Machine-learning estimates, not calculations

Compound; Space group; Case; Theory; Result
orthorhombic HfO₂; #29; (Li_{Hf} + Si_{Hf}) complex; estimated hybrid DFT (HSE06); binding energy (positive if they attract) (Li_Hf(-3) + Si_Hf(0) → Li_Hf–Si_Hf(-3)) 0.85 eV
wurtzite GaN; P63mc; S on N's site next to a vacancy of Ga; estimated hybrid DFT (HSE06); binding energy (positive if they attract) (between neutral defects) 4.02 eV
diamond cubic Si; -; (Ag_{Si} + Liᵢ) complex; surrogate hybrid DFT (HSE06); binding energy (positive if they attract) (between neutral defects) 1.2 eV